A fitted model's guesses for possibly hypothetical materials

When La2ZrCo9 [R-3m] is calculated with ML-r2SCAN, the electron spin polarisation at εF is -57 %. When Cr8BaCu3Se16 [#160] is calculated with ML-r2SCAN, the electron spin polarisation at εF is 60 %. We ran ML-r2SCAN+U on Ni5Zn3LaSbO14 [#204] and found that its electron spin polarisation at εF is 100 %. We ran ML-r2SCAN+rVV10 on Cr2Te2ICl [#25] and found that its electron spin polarisation at εF is 62 %.